Neural-network predictions (not simulated directly).

Crystal	Space group	Case	Theory	Remark	Result
film of Pt$_3$Sn (111) on Al-terminated Ti$_2$AlN (0001)	-	-	ML-r2SCAN+rVV10	this method failed a lab check	interfacial cleavage energy 3.72 J/m²
Sr$_{12}$Ag$_6$Al	Im$\bar{3}$	-	ML-r2SCAN meta-GGA	-	plasma frequency 1.79 eV
RbGa$_3$S$_5$	P2$_1$/c	-	ML-r2SCAN+rVV10	-	estimated band gap 3.18 eV
ZrTaN$_3$	Pba2	-	ML-r2SCAN meta-GGA	-	modulus of rigidity (G) 126 GPa
Cd (10$\bar{1}$0)/1L BiOBr	-	-	ML-r2SCAN+rVV10	-	work of adhesion W$_{adh}$ for rigid separation 0.28 J/m²
Li$_4$NbO$_4$	P2/c	-	ML-r2SCAN meta-GGA	-	estimated band gap 0.46 eV
ZrC (zirconium monocarbide)	C2/m	-	ML-r2SCAN meta-GGA	-	modulus of rigidity (G) 152 GPa
Ca$_4$Ge$_3$SeO$_{13}$	P$\bar{1}$	Ca_Ge + Ge_Ca antisite pair, charge: 0	ML-r2SCAN meta-GGA	-	defect formation energy E$_{form}$ of a closely spaced antisite pair 3.62 eV
Ca$_2$Ni$_3$Ge (0001) surface	R$\bar{3}$m	-	ML-RPBE	-	adsorption energy of CO calculated with the RPBE functional -2.24 eV
germanium-silicon-arsenic-antimony glass (14 at.% Ge, 24 at.% Si, 33 at.% As and 29 at.% Sb)	-	-	ML-r2SCAN+rVV10	a learned potential made the glass	mass density 4.95 g/cm³
NaSr4AlSe4	P-4	neutral Se vacancy, Se-rich	ML-r2SCAN meta-GGA	-	defect formation energy 4.86 eV
La$_3$Ru$_2$Pd$_2$Si$_4$	Immm	-	ML-r2SCAN meta-GGA	-	plasma frequency 2.89 eV
Sc$_2$RhNi	P4/mmm	-	ML-r2SCAN meta-GGA	-	estimated band gap 0.00 eV
BaHf(VO$_4$)$_2$	P$\bar{3}$	-	ML-r2SCAN meta-GGA	without LO-TO splitting	maximum zone-center phonon frequency (no LO-TO splitting) 984 cm^-1
NaSbO3	I41	-	ML-r2SCANh	without LO-TO splitting	maximum zone-center phonon frequency (no LO-TO splitting) 785 cm^-1
Si$_{15}$Al$_{11.6}$Ta$_{7.5}$O$_{66}$ glass	-	-	an ML model of a learned potential	-	mass density 3.52 g/cm³
Pb$_{0.5}$Ba$_{0.5}$SnO$_3$/LaYO$_3$, coherently strained to (001)-oriented PbSn$_{0.75}$Ti$_{0.25}$O$_3$	-	-	an ML model of a dielectric-dependent hybrid + spin-orbit coupling	this method failed a lab check	band offset CBM(LaYO$_3$) − CBM(Ba$_{0.5}$Pb$_{0.5}$SnO$_3$) 3.71 eV
LaHoMn$_2$Cd	P4$_2$/m	-	ML-r2SCAN meta-GGA	-	resistivity ρ at 300 K 112 micro-ohm cm
LaMg$_3$CuGe$_2$P$_6$	P2$_1$	-	ML-r2SCANh	-	estimated band gap 1.57 eV
Ba$_2$YGaTe$_5$	Cmc2$_1$	Sn substitutional on Y (SnY)	ML-r2SCAN+rVV10 with HSE06 band edges	further charges may be stable	acceptor level (0/-1) above E$_v$ 0.75 eV
ScBiAs$_2$O$_8$	P$\bar{1}$	-	ML-r2SCAN meta-GGA	-	ΔH$_f$ -1.92 eV per atom
Sr2Pd4ZnSn3	P-4m2	(113) surface	ML-r2SCAN meta-GGA	-	WF 3.68 eV
Si$_{22.4}$Ta$_{9.9}$Al$_{4.4}$O$_{38}$N$_{25.3}$ glass	-	-	ML-r2SCAN meta-GGA	a learned potential made the glass	estimated energy gap including band tails 2.45 eV
SrAg2SnSe4	I222	Nd on Sn's site, in the growth that favours it most	ML-r2SCAN+rVV10 with HSE06 band edges	further charges may be stable	defect formation energy E^f for a mid-gap Fermi level 0.80 eV
Al$_{16.9}$Zr$_{9.4}$Pb$_{6.4}$P$_{4.9}$O$_{62.5}$ glass	-	-	ML-r2SCAN+rVV10	a learned potential made the glass	ΔE$_f$ -3.00 eV per atom
germanium-antimony-tellurium glass (43 at.% Ge, 11 at.% Sb and 46 at.% Te)	-	-	ML-r2SCAN+D3	a learned potential made the glass	formation energy E$_f$ 0.07 eV per atom
Sc$_2$PdPt$_2$Zn	Ibam	-	ML-r2SCAN meta-GGA	-	plasma frequency 3.40 eV
SiO$_2$/HfO$_2$ (amorphous, oxide dipole layer with Ta/Sr = 75/25)	-	-	ML-r2SCAN meta-GGA	a learned potential made the glass; this method failed a lab check; the HfO2 is largely crystalline	threshold voltage shift -0.440 V
GaN (000$\bar{1}$)–Mo$_5$Si$_3$ interface	-	-	ML-r2SCAN with HSE06 band edges	this method failed a lab check	Schottky barrier Φ$_n$ 0.42 eV
amorphous In52Y48 oxynitride with 50% N	-	-	ML-r2SCAN meta-GGA	a learned potential made the glass	ε(0) 20.3
Cu3Pd13S7	R3m	(0001) surface	ML-RPBE	-	E$_{surf}$ 0.54 J/m²
InCoO3	Pnma	-	ML-r2SCAN+U	-	K$_0$ 226 GPa